Estimates for ideal, clean interfaces

At the ML-predicted r2SCAN+rVV10 level, Pm3̄m LaB₆ (111) on top of P6₃/mmc Pt₂Si₃ (0001) shows a work of separation of 1.94 J/m².
At the ML-predicted r2SCAN+rVV10 level, P4/mbm Nb₃B₂ (111) on top of P6/mmm TiB₂ (0001) shows a work of separation of 5.35 J/m².
According to ML-predicted r2SCAN+rVV10, I4/mcm TiSb₂ (112) on top of P3̄m1 ZrS₂ (0001) (remark: this method failed a lab check: work of separation) has a work of separation of 0.5 J/m².
According to ML-predicted r2SCAN+rVV10, Pm3̄m Cu₃Au (100) on top of Pm3̄m VIr₃ (100) has a work of separation of 5.58 J/m².
According to ML-predicted r2SCAN+rVV10, P4₁32 Ta₃Al₂C (100) on top of Fd3̄m Lu₂Ti₂O₇ (100) (remark: this method failed a lab check: work of separation) has a work of separation of 2.09 J/m².
According to ML-predicted r2SCAN+rVV10, Pnma SrV₂O₆ (001) on top of F4̄3m AlSb (110) has a work of separation of 0.56 J/m².
According to ML-predicted r2SCAN+rVV10, Pm-3m LaPb3(110) on P63/mmc Zr(10-10) has a work of separation of 2.32 J/m².
According to ML-predicted r2SCAN+rVV10, P4₂/nmc HfO₂ (100) on top of Fm3̄m PbF₂ (111) has a work of separation of 1.43 J/m².
According to ML-predicted r2SCAN+rVV10, P6₃/mmc Ru (0001) on top of I4/mmm WSi₂ (101) has a work of separation of 4.74 J/m².
At the ML-predicted r2SCAN+rVV10 level, Fm3̄m AcH₂ (110) on top of F4̄3m NbRuSb (110) (remark: this method failed a lab check: work of separation) shows a work of separation of 2.59 J/m².
According to ML-predicted r2SCAN+rVV10, Pbcn Mo₂C (101) on top of R3̄m PtCoO₂ (011̄2) has a work of separation of 3.06 J/m².
At the ML-predicted r2SCAN+rVV10 level, Fm3̄m NdTe (100) on top of P4̄m2 CdZnTe₂ (001) [zincblende (100)] (remark: this method failed a lab check: work of separation) shows a work of separation of 0.86 J/m².
At the ML-predicted r2SCAN+rVV10 level, the interface between TiN (001) and rock salt-structured SrO (110) (remark: this method failed a lab check: a work of adhesion's change between two substrates) shows a work of separation of 1.4 J/m².
At the ML-predicted r2SCAN+rVV10 level, F4̄3m BeS (110) on top of R3̄c AlF₃ (011̄2) shows a work of separation of 0.87 J/m².
According to ML-predicted r2SCAN+rVV10, P6₃/mmc Be (101̄1) on top of R3̄m AgScO₂ (011̄2) (remark: this method failed a lab check: work of separation) has a work of separation of 1.98 J/m².
At the ML-predicted r2SCAN+rVV10 level, Fm3̄m Rh (100) on top of C2/m Hf₂Te (001) shows a work of separation of 3 J/m².
At the ML-predicted r2SCAN+rVV10 level, P63/mmc TiSe(10-10) on Fm-3m BaTe(100) (remark: this method failed a lab check: work of separation) shows a work of separation of 0.52 J/m².
At the ML-predicted r2SCAN+rVV10 level, Fm3̄m CoSi₂ (110) on top of Fd3̄m LaRu₂ (111) shows a work of separation of 2.92 J/m².
At the ML-predicted r2SCAN+rVV10 level, Pm3̄m HoTl (110) on top of Fm3̄m TaC (100) shows a work of separation of 2.12 J/m².
According to ML-predicted r2SCAN+rVV10, C2/m TiO(001) on Fm-3m ZrO2(110) (remark: this method failed a lab check: work of separation) has a work of separation of 2.6 J/m².
At the ML-predicted r2SCAN+rVV10 level, Pnma Mg2SiO4(100) on P42/nmc HfO2(001) shows a work of separation of 1.2 J/m².
At the ML-predicted r2SCAN+rVV10 level, R-3m PdCoO2(01-12) on Cmcm DyCl3(001) (remark: this method failed a lab check: work of separation) shows a work of separation of 0.57 J/m².
At the ML-predicted r2SCAN+rVV10 level, Ia3̄ Pr₂O₃ (110) on top of Pnnm OsSb₂ (110) shows a work of separation of 1 J/m².
At the ML-predicted r2SCAN+rVV10 level, R3̄m NaHF₂ (011̄2) on top of I4̄2d SiO₂ (001) shows a work of separation of 1.93 J/m².
At the ML-predicted r2SCAN+rVV10 level, P3̄m1 La₂O₃ (0001) on top of Fm3̄m Li₂Te (111) shows a work of separation of 0.75 J/m².
According to ML-predicted r2SCAN+rVV10, P63/mmc Ta2AlC(0001) on Pnnm RuAs2(010) (remark: this method failed a lab check: work of separation) has a work of separation of 4.37 J/m².
According to ML-predicted r2SCAN+rVV10, the interface between TiAl (101) and C-terminated antiperovskite-structured Ti₃AlC (001) (remark: this method has passed no lab check, and failed one on pairs that react) has a work of separation of 3.39 J/m².
At the ML-predicted r2SCAN+rVV10 level, the interface between Al₃Sc (111) and B-terminated aluminium diboride-structured ZrB₂ (0001) (remark: this method has passed no lab check, and failed one on pairs that react) shows a work of separation of 3.94 J/m².
At the ML-predicted r2SCAN+rVV10 level, I4/mcm Ta₂B (101) on top of Pnnm FeP₂ (001) (remark: this method failed a lab check: work of separation) shows a work of separation of 4.24 J/m².
According to ML-predicted r2SCAN+rVV10, P63/mcm Zr5Si3(10-10) on Im-3m Na(100) has a work of separation of 1.22 J/m².
According to ML-predicted r2SCAN+rVV10, Fm3̄m TaC (100) on top of Fm3̄m ScAs (100) has a work of separation of 1.11 J/m².
At the ML-predicted r2SCAN+rVV10 level, Fd3̄m Bi₂Ru₂O₇ (100) on top of Pbca HfO₂ (010) (remark: this method failed a lab check: work of separation) shows a work of separation of 1.76 J/m².